Formula & Method & Remark & Result \\
\hline
Si/Si0.5Ge0.375Sn0.125 heterojunction, strained to Si0.71875Ge0.28125 (001) & ML-HSE06 + SOC & this method failed a lab check & barrier height for electrons going from Si to Si0.5Ge0.375Sn0.125 0.3 eV \\
ZnTe/InP heterojunction, strained to InP (110) & ML-HSE06 + SOC & this method failed a lab check & barrier height for electrons going from ZnTe to InP -1.1 eV \\
Hg0.3125Mg0.6875S0.3125Se0.6875/In0.5Ga0.5As on GaAs(001) & ML-HSE06 + SOC & this method failed a lab check & barrier height for electrons going from Hg0.3125Mg0.6875S0.3125Se0.6875 to In0.5Ga0.5As 0.0 eV \\
InAs0.25P0.75/Al0.5Ga0.5As0.375Sb0.625 heterojunction, strained to AlAs0.55Sb0.45 (001) & ML-HSE06 + SOC & this method failed a lab check & barrier height for electrons going from InAs0.25P0.75 to Al0.5Ga0.5As0.375Sb0.625 0.8 eV \\
In0.8125Ga0.1875As0.875Sb0.125/In0.0625Al0.4375Ga0.5Sb heterojunction, strained to InAs (001) & ML-HSE06 + SOC & this method failed a lab check & barrier height for electrons going from In0.8125Ga0.1875As0.875Sb0.125 to In0.0625Al0.4375Ga0.5Sb 1.3 eV \\
InAs0.4375P0.5625/GaSb heterojunction, strained to GaAs (001) & ML-HSE06 + SOC & this method failed a lab check & barrier height for electrons going from InAs0.4375P0.5625 to GaSb 0.5 eV \\
Al0.9375Ga0.0625As0.125Sb0.875/In0.1875Ga0.8125As0.0625Sb0.9375 heterojunction, strained to GaSb (001) & ML-HSE06 + SOC & this method failed a lab check & barrier height for electrons going from Al0.9375Ga0.0625As0.125Sb0.875 to In0.1875Ga0.8125As0.0625Sb0.9375 -0.6 eV \\
InAs0.5P0.5/In0.75Ga0.25As heterojunction, strained to InAs (110) & ML-HSE06 + SOC & this method failed a lab check & barrier height for electrons going from InAs0.5P0.5 to In0.75Ga0.25As -0.2 eV \\
Al0.9375Ga0.0625As0.0625P0.9375/Al0.1875Ga0.8125As0.0625P0.9375 heterojunction, strained to GaAs0.1875P0.8125 (001) & ML-HSE06 + SOC & this method failed a lab check & barrier height for electrons going from Al0.9375Ga0.0625As0.0625P0.9375 to Al0.1875Ga0.8125As0.0625P0.9375 0.4 eV \\
Al0.25Ga0.75As/Al0.9375Ga0.0625As heterojunction, strained to In0.1875Al0.8125As (001) & ML-HSE06 + SOC & this method failed a lab check & barrier height for electrons going from Al0.25Ga0.75As to Al0.9375Ga0.0625As 0.1 eV \\
Ge/Hg0.0625Zn0.9375Se heterojunction, strained to Si0.25Ge0.75 (001) & ML-HSE06 + SOC & this method failed a lab check & barrier height for electrons going from Ge to Hg0.0625Zn0.9375Se -0.1 eV \\
In0.3125Ga0.6875As/Ge0.90625Sn0.09375 on In0.1875Al0.0625Ga0.75As(001) & ML-HSE06 + SOC & this method failed a lab check & barrier height for electrons going from In0.3125Ga0.6875As to Ge0.90625Sn0.09375 0.1 eV \\
In0.75Ga0.25P/In0.6875Al0.3125As0.5P0.5 heterojunction, strained to In0.625Al0.375As (001) & ML-HSE06 + SOC & this method failed a lab check & barrier height for electrons going from In0.75Ga0.25P to In0.6875Al0.3125As0.5P0.5 0.1 eV \\
In0.5Ga0.5As0.5Sb0.5/ZnS0.8125Te0.1875 on GaP(001) & ML-HSE06 + SOC & this method failed a lab check & barrier height for electrons going from In0.5Ga0.5As0.5Sb0.5 to ZnS0.8125Te0.1875 0.6 eV \\
Al0.25Ga0.75As/ZnS0.5625Te0.4375 heterojunction, strained to GaAs (110) & ML-HSE06 + SOC & this method failed a lab check & barrier height for electrons going from Al0.25Ga0.75As to ZnS0.5625Te0.4375 0.1 eV \\
In0.875Ga0.125As/In0.4375Al0.3125Ga0.25As on InAs(001) & ML-HSE06 + SOC & this method failed a lab check & barrier height for electrons going from In0.875Ga0.125As to In0.4375Al0.3125Ga0.25As 0.4 eV \\
In0.4375Ga0.5625As/Hg0.25Zn0.75S0.625Se0.375 heterojunction, strained to InP (001) & ML-HSE06 + SOC & this method failed a lab check & barrier height for electrons going from In0.4375Ga0.5625As to Hg0.25Zn0.75S0.625Se0.375 0.2 eV \\
Si/Zn0.8125Cd0.125Mg0.0625S0.125Se0.875 heterojunction, strained to Si0.71875Ge0.28125 (001) & ML-HSE06 + SOC & this method failed a lab check & barrier height for electrons going from Si to Zn0.8125Cd0.125Mg0.0625S0.125Se0.875 0.3 eV \\
In0.75Al0.0625Ga0.1875P/In0.6875Al0.3125P heterojunction, strained to InP (110) & ML-HSE06 + SOC & this method failed a lab check & barrier height for electrons going from In0.75Al0.0625Ga0.1875P to In0.6875Al0.3125P 0.3 eV \\
Al0.3125Ga0.6875Sb/InP0.5625Sb0.4375 heterojunction, strained to GaAs0.125Sb0.875 (001) & ML-HSE06 + SOC & this method failed a lab check & barrier height for electrons going from Al0.3125Ga0.6875Sb to InP0.5625Sb0.4375 -0.7 eV \\
Al0.125Ga0.875As0.8125P0.1875/Hg0.125Zn0.875Se heterojunction, strained to InAs (001) & ML-HSE06 + SOC & this method failed a lab check & barrier height for electrons going from Al0.125Ga0.875As0.8125P0.1875 to Hg0.125Zn0.875Se 0.1 eV \\
ZnSe/ZnS0.75Se0.25 on GaAs(001) & ML-HSE06 + SOC & this method failed a lab check & barrier height for electrons going from ZnSe to ZnS0.75Se0.25 0.1 eV \\
In0.125Al0.5Ga0.375Sb/AlSb heterojunction, strained to In0.125Al0.875Sb (001) & ML-HSE06 + SOC & this method failed a lab check & barrier height for electrons going from In0.125Al0.5Ga0.375Sb to AlSb 0.1 eV \\
Zn0.5625Cd0.4375Se/Al0.875Ga0.125As0.375Sb0.625 heterojunction, strained to MgS0.5Se0.5 (110) & ML-HSE06 + SOC & this method failed a lab check & barrier height for electrons going from Zn0.5625Cd0.4375Se to Al0.875Ga0.125As0.375Sb0.625 0.6 eV \\
In0.1875Ga0.8125As0.5625P0.4375/InP on GaAs(001) & ML-HSE06 + SOC & this method failed a lab check & barrier height for electrons going from In0.1875Ga0.8125As0.5625P0.4375 to InP -0.2 eV \\
Ge0.96875Sn0.03125/GaAs0.5625P0.4375 heterojunction, strained to Ge (110) & ML-HSE06 + SOC & this method failed a lab check & barrier height for electrons going from Ge0.96875Sn0.03125 to GaAs0.5625P0.4375 0.2 eV \\
In0.8125Al0.1875As0.5P0.5/In0.25Al0.75As heterojunction, strained to InP (110) & ML-HSE06 + SOC & this method failed a lab check & barrier height for electrons going from In0.8125Al0.1875As0.5P0.5 to In0.25Al0.75As 0.5 eV \\
GaAs/GaP heterojunction, strained to GaAs (001) & ML-HSE06 + SOC & this method failed a lab check & barrier height for electrons going from GaAs to GaP 0.0 eV \\
GaAs/In0.3125Al0.5625Ga0.125As heterojunction, strained to AlAs0.6875P0.3125 (001) & ML-HSE06 + SOC & this method failed a lab check & barrier height for electrons going from GaAs to In0.3125Al0.5625Ga0.125As 0.1 eV \\
GaAs0.5Sb0.5/Cd0.0625Mg0.9375Se0.9375Te0.0625 heterojunction, strained to GaSb (001) & ML-HSE06 + SOC & this method failed a lab check & barrier height for electrons going from GaAs0.5Sb0.5 to Cd0.0625Mg0.9375Se0.9375Te0.0625 0.7 eV \\
In0.5Ga0.5P/In0.25Ga0.75P heterojunction, strained to GaAs (001) & ML-HSE06 + SOC & this method failed a lab check & barrier height for electrons going from In0.5Ga0.5P to In0.25Ga0.75P 0.1 eV \\
Zn0.3125Cd0.6875Se/In0.25Ga0.75P heterojunction, strained to GaAs (001) & ML-HSE06 + SOC & this method failed a lab check & barrier height for electrons going from Zn0.3125Cd0.6875Se to In0.25Ga0.75P 0.7 eV \\